Machine-learning estimates, not calculations

monoclinic HfO2 (P21/c, no. 14), pair made of Hf on the O site and a Hf vacancy defect (HfO–VHf) by ML-predicted HSE06 => complex binding energy for Hf_O (q = +6) + Vac_Hf (q = -2) → (Hf_O–Vac_Hf) (q = +4) (positive if bound) 7.95 eV